## Ca3Sb2 (P-3m1)
ML-r²SCAN+rVV10 results
me*[001]: 0.74 m0

## Mn2Fe16Hg12W3 (No. 229)
ML-r²SCAN results
formation enthalpy with spin-orbit coupling: 0.16 eV/atom

## RbCrGeSe2S2 (No. 42)
ML-r²SCAN+SOC results
valence-band linear Rashba/Dresselhaus spin-splitting coefficient: 0.1052 eV Å

## ClTl2In3F12 (No. 166)
ML-r²SCAN shifted to the HSE06 gap results
Abbe coefficient: 33.5